ML estimates for real and hypothetical materials (not first-principles results):

[ML-DFT (r2SCAN)] ScGa3S6 (space group I4_1/amd), temperature: 300: mean κ_lat at 300 K with no phonon–isotope scattering (r2SCAN phonon BTE) = 2.47 W m-1 K-1
[ML-DFT (r2SCAN)] Fe2P3N7 (space group C2/m), temperature: 300: mean κ_lat at 300 K with no phonon–isotope scattering (r2SCAN phonon BTE) = 18.5 W m-1 K-1
[ML-DFT (r2SCAN)] praseodymium orthotantalate (space group C2/c): mean κ_lat at 300 K with no phonon–isotope scattering (r2SCAN phonon BTE) = 4.2 W m-1 K-1
[ML-DFT (r2SCAN)] LiInS2 (space group Pna21), at 300 K: phonon thermal conductivity of the isotopically pure crystal = 7.0 W m-1 K-1
[ML-DFT (r2SCAN)] Ba3Lu2In2O9 (space group R32), at 300 K: phonon thermal conductivity of the isotopically pure crystal = 1.74 W m-1 K-1
[ML-r2SCAN+U] La15YCu16O48 (space group Cm), at 300 K: phonon thermal conductivity of the isotopically pure crystal = 3.8 W m-1 K-1
[ML-DFT (r2SCAN)] IrP2 (space group P21/c), at 300 K: phonon thermal conductivity of the isotopically pure crystal = 53 W m-1 K-1
[ML-DFT (r2SCAN)] Sr2Si5N8 (space group Cc): mean κ_lat at 300 K with no phonon–isotope scattering (r2SCAN phonon BTE) = 9.5 W m-1 K-1
[ML-DFT (r2SCAN)] Rb3OI (space group Pm-3m), at 300 K: phonon thermal conductivity of the isotopically pure crystal = 0.73 W m-1 K-1
[ML-DFT (r2SCAN)] phosphorus trioxide (space group P2_1/m): mean κ_lat at 300 K with no phonon–isotope scattering (r2SCAN phonon BTE) = 2.57 W m-1 K-1
[ML-DFT (r2SCAN)] SrB5O7F3 (space group Cmc2_1), at 300 K: phonon thermal conductivity of the isotopically pure crystal = 1.79 W m-1 K-1
[ML-DFT (r2SCAN)] BaTiIrO6 (space group P312), at 300 K: phonon thermal conductivity of the isotopically pure crystal = 3.22 W m-1 K-1